Machine-learning estimates, not calculations

## DyH$_{2}$ (110) (Fm$\bar{3}$m)/La$_{2}$O$_{2}$Se (0001) (P$\bar{3}$m1) stack
ML-r2SCAN+rVV10 results
remark: this method failed a lab check: work of separation
work of separation: 0.94 J/m²

## Pm-3m VIr3(110) on P21 Te2O5(001)
ML-r2SCAN+rVV10 results
remark: this method failed a lab check: work of separation
work of separation: 2.81 J/m²

## Cu$_{2}$GeS$_{3}$ (010) (Cc)/CaCd$_{2}$Sb$_{2}$ (0001) (P$\bar{3}$m1) stack
ML-r2SCAN+rVV10 results
work of separation: 0.6 J/m²

## Pb (001) coating on Sr-terminated SrSnO$_{3}$ (010)
ML-r2SCAN+rVV10 results
remark: this method failed a lab check: a work of adhesion's change between two substrates
work of separation: 0.48 J/m²

## Ce(001) on Ti-ended Ti5Si3(10−11) (Mn5Si3 structure)
ML-r2SCAN+rVV10 results
remark: this method has passed no lab check, and failed one on pairs that react
work of separation: 2.91 J/m²

## Sn (100) (I4$_{1}$/amd)/AgCl (110) (Fm$\bar{3}$m) stack
ML-r2SCAN+rVV10 results
remark: this method failed a lab check: work of separation
work of separation: 0.79 J/m²

## Pm-3m NiAl(111) on Fm-3m Al(100)
ML-r2SCAN+rVV10 results
work of separation: 3.46 J/m²

## I4/mmm HfH2(112) on P63/mmc MnTe(10-12)
ML-r2SCAN+rVV10 results
remark: this method failed a lab check: work of separation
work of separation: 1.3 J/m²

## CdSe (10$\bar{1}$0) (P6$_{3}$mc)/ZnWO$_{4}$ (110) (P2/c) stack
ML-r2SCAN+rVV10 results
work of separation: 0.65 J/m²

## NdZn (110) (Pm$\bar{3}$m)/InF$_{3}$ (0001) (R$\bar{3}$c) stack
ML-r2SCAN+rVV10 results
remark: this method failed a lab check: work of separation
work of separation: 2.37 J/m²

## V$_{3}$Sn (111) (Pm$\bar{3}$n)/Mo$_{2}$C (101) (Pbcn) stack
ML-r2SCAN+rVV10 results
work of separation: 5.3 J/m²

## I4/mcm SrS2(001) on Fm-3m PbS(100)
ML-r2SCAN+rVV10 results
work of separation: 0.37 J/m²

## MgCu$_{2}$ (111) (Fd$\bar{3}$m)/PbS (111) (Fm$\bar{3}$m) stack
ML-r2SCAN+rVV10 results
remark: this method failed a lab check: work of separation
work of separation: 1.61 J/m²

## Zr (0001) (P6$_{3}$/mmc)/Si (111) (Fd$\bar{3}$m) stack
ML-r2SCAN+rVV10 results
remark: this method failed a lab check: work of separation
work of separation: 3.59 J/m²

## TaRuSb (100) (F$\bar{4}$3m)/InP (110) (F$\bar{4}$3m) stack
ML-r2SCAN+rVV10 results
work of separation: 1.79 J/m²

## YGa$_{2}$ (11$\bar{2}$0) (P6/mmm)/NbB$_{2}$ (0001) (P6/mmm) stack
ML-r2SCAN+rVV10 results
work of separation: 3.76 J/m²

## YH$_{2}$ (110) (Fm$\bar{3}$m)/Lu (10$\bar{1}$1) (P6$_{3}$/mmc) stack
ML-r2SCAN+rVV10 results
work of separation: 2.01 J/m²

## SiB$_{3}$ (010) (Imma)/Zn$_{2}$SnO$_{4}$ (010) (Imma) [spinel (110)] stack
ML-r2SCAN+rVV10 results
work of separation: 4.09 J/m²

## Sc$_{5}$Ge$_{3}$ (0001) (P6$_{3}$/mcm)/BaAgP (0001) (P6$_{3}$/mmc) stack
ML-r2SCAN+rVV10 results
remark: this method failed a lab check: work of separation
work of separation: 1.64 J/m²

## CoSi$_{2}$ (110) (Fm$\bar{3}$m)/YRh$_{2}$ (110) (Fd$\bar{3}$m) stack
ML-r2SCAN+rVV10 results
work of separation: 4.19 J/m²

## I41md NbP(001) on Fm-3m ScSe(100)
ML-r2SCAN+rVV10 results
work of separation: 1.96 J/m²

## PdSe$_{2}$ (001) (Pbca)/TiNiSn (100) (F$\bar{4}$3m) stack
ML-r2SCAN+rVV10 results
work of separation: 1.86 J/m²

## P63/mmc Mo2GaC(0001) on P-31c Ti6O(10-10)
ML-r2SCAN+rVV10 results
work of separation: 4.7 J/m²

## Fm-3m TiC(100) on Fm-3m Al(110)
ML-r2SCAN+rVV10 results
work of separation: 2.18 J/m²

## Cu (001) coating on C49-structured TiSi$_{2}$ (001)
ML-r2SCAN+rVV10 results
remark: this method has passed no lab check, and failed one on pairs that react
work of separation: 2.98 J/m²

## Be (0001) coating on RuO$_{2}$ (110)
ML-r2SCAN+rVV10 results
remark: this method has passed no lab check, and failed one on pairs that react
work of separation: 3.87 J/m²

## CoSi (111) (P2$_{1}$3)/Ti$_{3}$B$_{4}$ (001) (Immm) stack
ML-r2SCAN+rVV10 results
work of separation: 4.29 J/m²

## Fd-3m LuRh2(100) on P63/mcm Ti5Si3(0001)
ML-r2SCAN+rVV10 results
work of separation: 4.68 J/m²

## I4/mcm CuAl2(211) on P63/mmc Co(0001)
ML-r2SCAN+rVV10 results
work of separation: 3.69 J/m²

## Sr (111) coating on tetragonal zirconia-structured ZrO$_{2}$ (001)
ML-r2SCAN+rVV10 results
remark: this method failed a lab check: a work of adhesion's change between two substrates
work of separation: 1.38 J/m²

## TiSi$_{2}$ (111) (Fddd)/BaO (100) (Fm$\bar{3}$m) stack
ML-r2SCAN+rVV10 results
remark: this method failed a lab check: work of separation
work of separation: 1.1 J/m²

## Fd-3m ZrW2(100) on Fd-3m TiW(111) [bcc (111)]
ML-r2SCAN+rVV10 results
work of separation: 5.3 J/m²